# Learned estimates of DFT results for known or invented materials (not first-principles results)

Calculations on Nb5Si3 deposited on InGaAs2 (110) with ML-r²SCAN with HSE06 band edges (remark: this method failed a lab check) yield an electron Schottky barrier of -0.13 eV.

Calculations on NbCr2 deposited on AlGaAs2 (110) with ML-r²SCAN with HSE06 band edges (remark: this method failed a lab check) yield an electron Schottky barrier of 0.73 eV.

With ML-r²SCAN with HSE06 band edges, we obtain for Pd deposited on SiGe (001) (remark: this method failed a lab check) an electron Schottky barrier of 0.75 eV.

With ML-r²SCAN with HSE06 band edges, we obtain for ScH2 deposited on AlGaN2 (000-1) (remark: this method failed a lab check) an electron Schottky barrier of 1.39 eV.